{"formula": "WPd7Pt4", "sg": "P-1", "xc": "ML-DFT (r2SCAN)", "Young's modulus [GPa]": 199}
{"formula": "ZnPtIn", "sg": "Pnma", "xc": "ML-DFT (r2SCAN)", "vibrational free energy (200 K) [meV/atom]": -12.4}
{"formula": "Sc2ZnGa3", "sg": "Imm2", "xc": "ML-DFT (r2SCAN)", "volume [Å³ per atom]": 17.4}
{"formula": "MgMn2O4", "sg": "Cc", "xc": "ML-r2SCAN+U", "Debye temperature of the mean phonon frequency [K]": 733}
{"formula": "NiPtF2", "sg": "R-3m", "xc": "ML-r2SCAN+U", "rms Fermi velocity [×10⁵ m/s]": 6.55}
{"formula": "Y2ZnAl", "sg": "Fm-3m", "xc": "ML-DFT (r2SCAN)", "reflectance (550 nm) [%]": 55.9}
{"formula": "CaGe3O4", "sg": "P4/m", "xc": "ML-DFT (r2SCAN)", "vibrational free energy (298 K) [meV/atom]": 22}
{"formula": "CsNbB2O6", "sg": "Pmn2_1", "xc": "ML-r2SCAN shifted to the HSE06 gap", "birefringence at long wavelengths": 0.040}
{"formula": "HgPdP2O7", "sg": "C2/c", "xc": "ML-DFT (r2SCAN)", "r2SCAN gap without the coupling [eV]": 1.71}
{"formula": "Fd-3m Ge(111) on a C2/m Ga2O3(100) substrate", "xc": "ML-r2SCAN+rVV10", "interface dipole [eV]": 0.29}
{"formula": "LiBiCd2F8", "sg": "I422", "xc": "ML-DFT (r2SCAN)", "electron mass (in the ab plane) [m_e]": 1.47}
{"formula": "RbTiCdAs2(110) slab", "sg": "Cmmm", "xc": "ML-r2SCAN+rVV10", "tensile surface stress averaged over directions [N/m]": 0.13}
{"formula": "MnSi contact on Cd2SeTe(001)", "xc": "ML-r2SCAN with HSE06 band edges", "remark": "this method failed a lab check", "hole barrier [eV]": 1.02}
{"formula": "AlGeTe4Pt8", "sg": "I-42m", "xc": "ML-DFT (r2SCAN)", "interband ε2 (1.5 eV)": 30.5}
{"formula": "ZnSi2O5", "sg": "P-1", "case": "300 K", "xc": "ML-DFT (r2SCAN)", "four phonon percent of heat carrying phonons scattering": 19.4}
{"formula": "Al3BC(001) slab", "sg": "Pnma", "case": "from the bulk band edges", "xc": "ML-DFT (r2SCAN)", "electron affinity [eV]": 3.40}